Estimated by a model fitted to DFT

Within ML-estimated r2SCAN+rVV10, fluorite-type praseodymium dihydride (111) with a pyrite-type palladium diantimonide (100) overlayer is found to have a work per unit area to separate the interface into two free surfaces of 1.34 J m-2.
monoclinic Sr2Ru3O10(100) with a hexagonal carbon(0001) overlayer was studied in ML-estimated r2SCAN+rVV10, where its work per unit area to separate the interface into two free surfaces equals 0.38 J m-2.
tetragonal InPS4(100) with a hexagonal cadmium(0001) overlayer was studied in ML-estimated r2SCAN+rVV10 (remark: this method failed a lab check: work of separation), where its work per unit area to separate the interface into two free surfaces equals 0.46 J m-2.
Within ML-estimated r2SCAN+rVV10, I4/mmm NbPd3(101) on P42/mnm MoO2(100) is found to have a work per unit area to separate the interface into two free surfaces of 2.98 J m-2.